Estimates, from a fitted model

# ML-estimated modulus of rigidity [GPa]; ML-estimated room-temperature thermal conductivity [W/(m K)]; ML-estimated Debye temperature [K]; ML-estimated energy of formation [eV atom⁻¹]; ML-estimated bulk modulus [GPa]
Immm Zn2AlY2 is 40.2 15.6 330 -0.49 67
PdV2N is 91 15.0 430 -0.75 230
GaAsBr is 15.0 1.86 190 -0.65 25
Ba0.42Ni4Sb4.1Sn7.9 is 40.5 25.0 260 -0.27 80
Mo3C2 is 163 22.5 620 -0.15 330
Sm2BaAl2O7 is 99 3.16 530 -3.63 160
Mo0.97Ta0.03Te2 is 28.0 13.6 200 -0.31 38
Sn4MoCl2 is 20.4 4.52 190 -0.48 45
Ti6GeGa4B is 82 10.4 440 -0.60 130
CoCrLi is 39.7 26.1 390 0.07 90
Lu4Fe4SnB14 is 143 12.6 590 -0.61 190
NiSc4Mg is 28.7 1.99 330 -0.27 67
CuAu2PSe4 is 16.4 0.62 170 -0.12 56
MnTiNb is 58 17.4 370 -0.13 170
Mg2Si0.79Ge0.04Sn0.16Sb0.01 is 44.3 3.60 510 -0.24 52
Mg3As0.0298Te0.01Bi0.4975Sb1.4627 is 14.9 1.22 210 -0.46 42
Lu3Li2Al3 is 35.8 26.0 280 -0.35 61
Sr2MgS3O9 is 29.1 1.79 380 -2.34 58
Zr0.33Hf0.67N1.33 is 140 4.01 500 -1.80 220
MoNiCuTlF9 is 18.5 0.99 250 -2.25 39
MgSrC2O6 is 40.4 3.14 490 -2.43 80
Ge2CS is 27.7 13.3 290 0.01 39
AlAgSnSe4 is 17.1 0.71 200 -0.60 33
Si2P2O is 32.5 11.2 450 -1.02 46
Mg3Cr5 is 48.7 10.1 430 0.09 90
CaNi4Si2 is 63 20.0 410 -0.57 140
TaCrS4 is 32.3 5.4 270 -1.04 48
BiCo2F9 is 21.0 1.65 270 -2.16 26
C2/c I2O7 is 23.1 5.6 270 -0.15 29
Ba0.92Ni4Sb10.68Sn1.32 is 42.8 10.1 250 -0.30 78
Al3SbO7 is 116 8.3 730 -2.87 210
SMnV is 67 7.3 410 -0.80 110